Output of a DFT surrogate for real and hypothetical materials:

Ba11Ga10NiAs4 (P4/mmm) was studied in ML-DFT-r2SCAN, where its predicted bandgap energy equals 0.00 eV.
a-In0.73Ta0.15W0.12O1.83 was studied in ML-r²SCAN+rVV10 (remark: a learned potential made the glass), where its formation energy E_f equals -2.10 eV/atom.
ScMgPt2 (P4/mmm) was studied in ML-DFT-r2SCAN, where its electron-phonon resistivity at 300 K equals 6.4 μΩ cm.
monolayer PtSe2 on Tl(10-10) was studied in ML-r²SCAN+rVV10 with HSE06 band edges (remark: this method failed a lab check), where its electron Schottky barrier equals 0.62 eV.
Within ML-r²SCAN with HSE06 band edges, interstitial Y in Y4Si3O12 (P-1) (remark: further charges may be stable) is found to have a charge-state transition level (0/+1) referenced to the VBM of 5.78 eV.
Within an ML model of a dielectric-dependent hybrid+SOC, the β-Ga1.75Al0.25O3/β-Al1.25In0.25Ga0.5O3 heterojunction, (010) orientation, at the in-plane lattice constant of β-AlGaO3 (remark: this method failed a lab check) is found to have a band offset VBM(β-Al0.25Ga1.75O3) − VBM(β-Al1.25In0.25Ga0.5O3) of 0.17 eV.
I41/amd In2S3(001) on Cmce Bi2TeO6(010) was studied in ML-r²SCAN+rVV10 with HSE06 band edges, where its band offset VBM(In2S3) − VBM(Bi2TeO6) equals 0.97 eV.
a Co (0001)/Sn-terminated Zr2SnC (0001) stack was studied in ML-r²SCAN+rVV10 (remark: this method failed a lab check), where its reversible work per unit area to separate the interface into two free surfaces equals 3.08 J m⁻².
The (010) facet of BeSnP2 (Pmc21) was studied in ML-DFT-r2SCAN, where its E_vac − E_VBM equals 5.33 eV.
Within ML-r²SCAN+rVV10 with HSE06 band edges, the La3TaO7 (110)/ZnSiO3 (100) interface is found to have a band offset VBM(La3TaO7) − VBM(ZnSiO3) of 1.32 eV.
BaSr3La2Y6S16 (P21/c) was studied in ML-r²SCAN and r²SCAN+rVV10, where its high-frequency dielectric constant ε∞ equals 5.51.
monolayer SnSe2 on Pb(110) was studied in ML-r²SCAN+rVV10, where its work of adhesion W_adh for rigid separation equals 0.70 J m⁻².
Within ML-r²SCAN+rVV10, a-Si0.72Zr0.28O2 (remark: a learned potential made the glass) is found to have a formation energy E_f of -3.13 eV/atom.
Al migration by the vacancy mechanism in Al4SiC4 (P63mc) (charge: 3, path: the easiest) was studied in ML-r²SCAN on a learned potential's paths, where its activation barrier for hopping equals 1.32 eV.
Within ML-DFT-r2SCAN, CrMn4Pd10Ga5 (P-62m) is found to have a shear modulus of elasticity of 46.9 GPa.
Within ML-DFT-r2SCAN, largely disordered NbPt on top of a-Al2O3 (remark: a learned potential made the glass) is found to have a work of adhesion Wad for rigid separation of 3.03 J m⁻².